Crystal  Functional  Density [g/cm³]
amorphous Si55Ta28Mg17 oxynitride with 40% N  an ML model of a learned potential  4.56
amorphous Ge13Te87  an ML model of a learned potential  5.55
amorphous Si94Al6 oxynitride with 37% N  an ML model of a learned potential  2.61
amorphous Ti58Si35Ta7 oxide  an ML model of a learned potential  3.60
amorphous Sb88Ta12 oxide  an ML model of a learned potential  4.72
amorphous La41Se38Ta21 oxide  an ML model of a learned potential  5.50
amorphous Si0.81La0.19O1.362N0.362  an ML model of a learned potential  3.31
amorphous Si0.83Ta0.17O1.153N0.621  an ML model of a learned potential  3.59
amorphous Ge14As9Sb9Se68  an ML model of a learned potential  4.30
amorphous Si0.77Y0.17Ti0.06O1.101N0.542  an ML model of a learned potential  3.12
amorphous Te0.5Y0.5O1.209N0.361  an ML model of a learned potential  5.04
amorphous 71SiO2-25.2In2O3-3.9Ta2O5 (mol%)  an ML model of a learned potential  3.63
amorphous As27Sb15Se7S51  an ML model of a learned potential  3.56
amorphous Ga23Te33Se44  an ML model of a learned potential  4.97
amorphous Ta0.44Si0.32Y0.24O1.05N0.7  an ML model of a learned potential  6.02
amorphous Ge26Te34Se40  an ML model of a learned potential  4.61
amorphous Ge0.82Ta0.18O1.68N0.273  an ML model of a learned potential  4.27
amorphous 62MgO-17In2O3-21.1SiO2 (mol%)  an ML model of a learned potential  3.62
amorphous Si73La27 oxynitride with 23% N  an ML model of a learned potential  3.73
amorphous Ge12As10Se55S23  an ML model of a learned potential  3.57
amorphous 25.4La2O3-23.9Al2O3-35.8SiO2-14.9SrO (mol%)  an ML model of a learned potential  4.27
amorphous Al41La36Ta23 oxide  an ML model of a learned potential  5.73
amorphous Ge0.73La0.27O1.032N0.556  an ML model of a learned potential  4.82
amorphous N55Al45 oxynitride with 14% N  an ML model of a learned potential  3.22
amorphous 44.2SiO2-39.5MgO-16.3Sc2O3 (mol%)  an ML model of a learned potential  2.98
amorphous Si0.41La0.4Mg0.13Ti0.06O1.153N0.344  an ML model of a learned potential  4.56
amorphous As26Ga2Te72  an ML model of a learned potential  5.57
amorphous 97SiO2·3SrO  an ML model of a learned potential  2.25
amorphous 72.7TiO2-20.3SiO2-7Y2O3 (mol%)  an ML model of a learned potential  4.05
amorphous Si80Sc20 oxynitride with 28% N  an ML model of a learned potential  2.73
amorphous Si0.78Ti0.22O1.24N0.507  an ML model of a learned potential  2.76
Si₀.₆₈Al₀.₃₂O₁.₀₂N₀.₅₅ glass  an ML model of a learned potential  2.71